Task: estimate the ML-RPBE result for the Ru$_{2}$CoNb(1 1 1) surface [No. 38].
Answer: adsorption energy of H by RPBE -0.7 eV

Task: estimate the ML model of the study of adsorption in HSE06 (starting from r2SCAN's structures) result for the (110) surface of MgZn4GaFe4Ni10 [P4/mmm].
Answer: adsorption energy of O by HSE06 -0.6 eV

Task: estimate the ML-r²SCAN result for the (0001) surface of Pt2Pd7 [R-3m].
Answer: adsorption energy of O by r2SCAN 1.1 eV

Q: What does an ML model of the study of adsorption in HSE06 (starting from r2SCAN's structures) give for the Au$_{3}$Pd$_{4}$Mg(10-11) surface [No. 146]?
A: The adsorption energy of CO by HSE06 is -1.7 eV.

Q: What does ML-RPBE give for the NbScYN$_{3}$(11-20) surface [No. 156]?
A: The adsorption energy of H by RPBE is -0.6 eV.

Task: estimate the ML model of the study of adsorption in HSE06+D4 (starting from r2SCAN's structures) result for the Rh$_{2}$ThGe$_{2}$(1 0 3) surface [No. 139].
Answer: adsorption energy of H by HSE06+D4 -0.3 eV

Task: estimate the ML-r²SCAN result for the ordered Hf$_{0.75}$Ti$_{0.25}$Sb$_{0.5}$As$_{0.5}$(11-20) surface [No. 156].
Answer: adsorption energy of F by r2SCAN -2.9 eV

Task: estimate the ML model of the study of adsorption in HSE06 (starting from r2SCAN+rVV10's structures) result for the EuK$_{2}$IO$_{6}$(3 3 1) surface [No. 225].
Answer: adsorption energy of CO by HSE06 -0.9 eV

Task: estimate the ML-RPBE result for the Au$_{12}$Pd$_{5}$La$_{2}$(10-11) surface [No. 166].
Answer: adsorption energy of H by RPBE -0.2 eV

Task: estimate the ML-r²SCAN result for the (201) surface of Ta2Nb3C4 [C2/m].
Answer: adsorption energy of NH3 by r2SCAN -1.2 eV

Task: estimate the ML model of the study of adsorption in HSE06+D4 (starting from r2SCAN's structures) result for the Mn$_{5}$S$_{8}$(1 0 -1) surface [No. 12].
Answer: adsorption energy of F by HSE06+D4 0.4 eV

Task: estimate the ML model of the study of adsorption in HSE06 (starting from r2SCAN's structures) result for the CdCaSi$_{2}$P$_{4}$(1 1 0) surface [No. 82].
Answer: adsorption energy of O by HSE06 -0.6 eV

Task: estimate the ML-RPBE result for the Ba$_{2}$ClZn(0 0 1) surface [No. 38].
Answer: adsorption energy of N by RPBE -0.4 eV

Q: What does ML-RPBE give for the Co$_{2}$MnO$_{4}$(1 0 0) surface [No. 227]?
A: The adsorption energy of N by RPBE is 1.6 eV.

Q: What does ML-RPBE give for the tricopper silicide(0001) surface [No. 165]?
A: The adsorption energy of O by RPBE is 0.5 eV.

Q: What does ML-RPBE give for the Ni$_{2}$CoV(1 0 0) surface [No. 38]?
A: The adsorption energy of N by RPBE is -0.7 eV.